Surrogate-model predictions for possibly hypothetical materials

[ML-r2SCAN+rVV10] interface between Ru(0001) and ζ-Fe2N-structured Mo2C(101) (remark: this method failed a lab check): separation work = 4.55 J/m2
[ML-r2SCAN+rVV10] interface between W(110) and Al-ended aluminium diboride-structured AlB2(0001) (remark: this method failed a lab check): separation work = 4.51 J/m2
[ML-r2SCAN+rVV10] CuZn(110) on ZnO(10−10) (wurtzite structure) (remark: this method failed a lab check): separation work = 1.44 J/m2
[ML-r2SCAN+rVV10] interface between Ni(001) and V-ended cubic perovskite-structured SrVO3(001) (remark: this method failed a lab check): separation work = 2.31 J/m2
[ML-r2SCAN+rVV10] interface between Li(110) and orthorhombic perovskite-structured NaTaO3(010) (remark: this method failed a lab check): separation work = 0.93 J/m2
[ML-r2SCAN+rVV10] interface between Zr(0001) and O-ended delafossite-structured PdCoO2(0001) (remark: this method failed a lab check): separation work = 5.91 J/m2
[ML-r2SCAN+rVV10] interface between Sb(0001) and niobium monoxide-structured NbO(110) (remark: this method failed a lab check): separation work = 1.79 J/m2
[ML-r2SCAN+rVV10] interface between Bi(0001) and ZrO2(110) (polar orthorhombic hafnia type) (remark: this method failed a lab check): separation work = 0.52 J/m2
[ML-r2SCAN+rVV10] TiN(001) on CuAlO2(01−12) (delafossite structure) (remark: this method failed a lab check): separation work = 1.09 J/m2
[ML-r2SCAN+rVV10] interface between Al3Sc(111) and ThH2-structured Pt2Si(101) (remark: this method failed a lab check): separation work = 2.98 J/m2
[ML-r2SCAN+rVV10] interface between Fe(110) and Y-ended aluminium diboride-structured YB2(11−21) (remark: this method failed a lab check): separation work = 2.94 J/m2
[ML-r2SCAN+rVV10] interface between CuZn(110) and rock salt-structured NbN(001) (remark: this method failed a lab check): separation work = 1.85 J/m2
[ML-r2SCAN+rVV10] Sr(001) on N-ended Ti3AlN(001) (antiperovskite structure) (remark: this method failed a lab check): separation work = 1.26 J/m2
[ML-r2SCAN+rVV10] interface between W(110) and orthorhombic perovskite-structured LaGaO3(010) (remark: this method failed a lab check): separation work = 2.95 J/m2
[ML-r2SCAN+rVV10] interface between Cd(0001) and rutile-structured MgF2(110) (remark: this method failed a lab check): separation work = 0.39 J/m2
[ML-r2SCAN+rVV10] interface between Sr(111) and orthorhombic perovskite-structured LaInO3(001) (remark: this method failed a lab check): separation work = 1.91 J/m2
[ML-r2SCAN+rVV10] interface between Ta(110) and W-ended tungsten carbide-structured WC(0001) (remark: this method failed a lab check): separation work = 5.60 J/m2
[ML-r2SCAN+rVV10] interface between Re(0001) and monazite-structured LaPO4(001) (remark: this method failed a lab check): separation work = 1.00 J/m2
[ML-r2SCAN+rVV10] Co(0001) on Nb-ended NbB2(0001) (aluminium diboride structure) (remark: this method failed a lab check): separation work = 5.20 J/m2
[ML-r2SCAN+rVV10] interface between CuZn(110) and CrB-structured TaB(111) (remark: this method failed a lab check): separation work = 3.46 J/m2
[ML-r2SCAN+rVV10] interface between Pt(001) and spinel-structured MgAl2O4(001) (remark: this method failed a lab check): separation work = 1.02 J/m2
[ML-r2SCAN+rVV10] Sb(0001) on TiSi-ended Ti5Si3(10−11) (Mn5Si3 structure) (remark: this method failed a lab check): separation work = 1.64 J/m2
[ML-r2SCAN+rVV10] interface between Sb(0001) and spinel-structured MgGa2O4(001) (remark: this method failed a lab check): separation work = 0.36 J/m2
[ML-r2SCAN+rVV10] interface between Pd(001) and scheelite-structured HfGeO4(001) (remark: this method failed a lab check): separation work = 1.13 J/m2
[ML-r2SCAN+rVV10] interface between Ni(001) and rhombohedral trifluoride-structured AlF3(11−20) (remark: this method failed a lab check): separation work = 0.42 J/m2
[ML-r2SCAN+rVV10] V(110) on TiB(101) (FeB structure) (remark: this method failed a lab check): separation work = 5.02 J/m2
[ML-r2SCAN+rVV10] Zr(0001) on NiSi(111) (MnP structure) (remark: this method failed a lab check): separation work = 4.19 J/m2
[ML-r2SCAN+rVV10] interface between Ag(111) and FeSi-structured CoSi(001) (remark: this method failed a lab check): separation work = 2.25 J/m2
[ML-r2SCAN+rVV10] interface between Fe(110) and rock salt-structured NbC(110) (remark: this method failed a lab check): separation work = 4.58 J/m2
[ML-r2SCAN+rVV10] K(110) on LaAlO3(10−14) (rhombohedral perovskite structure) (remark: this method failed a lab check): separation work = 0.47 J/m2
[ML-r2SCAN+rVV10] interface between CuPd(110) and anti-CdI2-structured Ta2C(0001) (remark: this method failed a lab check): separation work = 4.92 J/m2
[ML-r2SCAN+rVV10] interface between CuPd(110) and Pb-ended tetragonal perovskite-structured PbTiO3(100) (remark: this method failed a lab check): separation work = 1.08 J/m2